Predictions of a model fitted to DFT (not first-principles results):

ML-r²SCAN+U and HSE06 run on FO4PTi in P1, no. 1 finished: static εr = 14
ML-r²SCAN run on Ba7CaO16 in I4/mmm, no. 139 finished: static εr = 20
ML-r²SCANh run on Cs21Li2P7O30 in P2/m finished: static εr = 9
ML-r²SCAN run on BaMgMnO4 in P21, no. 4 finished: static εr = 14